Formula  Symmetry  Theory  Intensity reflection coefficient at 450 nm [%]
Ag2Au4RhSr  R-3m, #166  ML-r2SCAN  54.6
Cu2S12Sc20Se8Y  P-3m1, #164  ML-r2SCAN  18.5
BaMn2O5Sm  P4/mmm, #123  ML-r2SCAN+U  13.0
BaCuPt2  R3m, #160  ML-r2SCAN  44.1
Ca3Ni7Si4  C2/m, #12  ML-r2SCAN  49.7
LaNi4SiYZn  P4, #75  ML-r2SCAN+rVV10  50.5
CRu2Sn2Y2  C2/m, #12  ML-r2SCAN  44.5
BaSr2CaCu  P4/mmm  ML-r2SCAN  49.7
Al3ScZr12  Pmmm, #47  ML-r2SCAN  57.0
N3PtSi4  Pm, #6  ML-r2SCAN  26.8
CaInTa  Fddd, #70  ML-r2SCAN  48.1
Ba28Al7In14Fe8Ni  Pc  ML-r2SCAN  47.7
InSe3Ta3  P63/m, #176  ML-r2SCAN+rVV10  39.8
BaInLa  Pnma, #62  ML-r2SCAN  52.1
Mo3Ni5  Amm2, #38  ML-r2SCAN  63.2
NiO3Ra  Pm-3m, #221  ML-r2SCAN+U  25.8
Au6Fe10Mn2Rh3  Cm, #8  ML-r2SCAN  54.1
HfMn9Sc2Zn6  Amm2, #38  ML-r2SCAN  50.5
CaFe2HfZn  R-3, #148  ML-r2SCAN  49.4
GaNi3BRh2  Pc  ML-r2SCAN  54.1
Cr2ScZn  Pmmm, #47  ML-r2SCAN  48.4
Al3Cu2Er  P6/mmm, #191  ML-r2SCAN  58.0
Au3Si4  I4/mmm, #139  ML-r2SCAN  59.0
AgSc2Se  Cmcm, #63  ML-r2SCAN  30.3